formula  symmetry  functional  result
cubic Al<sub>2</sub>W<sub>3</sub>  P4<sub>1</sub>32  ML-r²SCAN  plasma frequency 2.44 eV
cubic ZnSnCaBaO<sub>6</sub>  F-43m  ML-r2SCAN, from the Fermi surface  average plasma frequency ω<sub>p</sub> 2.42 eV
orthorhombic Al<sub>4</sub>N<sub>3</sub>Te  Cmmm  ML-r²SCAN  plasma frequency 3.77 eV
triclinic Ga<sub>5</sub>Ag<sub>5</sub>Y<sub>2</sub>  P-1  ML-r²SCAN  plasma frequency 4.22 eV
FeTaZr2  P21/m  ML-r²SCAN  plasma frequency 2.62 eV
CaScAu4  P4/mmm  ML-r²SCAN  plasma frequency 4.78 eV
Gd3Cu2Ga3  Cmcm  ML-r²SCAN  unscreened plasma frequency ω<sub>p</sub> from the r²SCAN functional 2.73 eV
tetragonal Al<sub>3</sub>Ga<sub>5</sub>Sr<sub>2</sub>  P-4m2  ML-r²SCAN  plasma frequency 4.39 eV
hexagonal In<sub>2</sub>NiSr<sub>6</sub>  P-62m  ML-r²SCAN  plasma frequency 2.10 eV
tetragonal AuRuTa<sub>2</sub>  I4/mmm  ML-r²SCAN  plasma frequency 6.08 eV
LiDy2Rh  Fm-3m  ML-r²SCAN  plasma frequency 4.51 eV
RaAm2Mn8Fe3O19  P-4m2  ML-r2SCAN+U  plasma frequency 1.05 eV
Ti2H  P-43m  ML-r2SCAN, from the Fermi surface  average plasma frequency ω<sub>p</sub> 2.72 eV
orthorhombic CoBaGe  Pmm2  ML-r²SCAN  plasma frequency 1.70 eV
tetragonal Pd<sub>5</sub>Ni<sub>2</sub>Cu<sub>3</sub>Ti<sub>10</sub>  P4/mmm  ML-r²SCAN  plasma frequency 3.70 eV
hexagonal Ir<sub>3</sub>SrSi<sub>2</sub>  P6/mmm  ML-r²SCAN  plasma frequency 5.60 eV